Estimates, from a fitted model

ML-estimated formation enthalpy [eV/atom]:
TlAu -0.10
FeH3 0.08
Cs2Se -1.32
MoH4 0.14
Te5As3 -0.06
NaGaF4 -3.01
NaLiS5 -0.63
BiO4 -0.41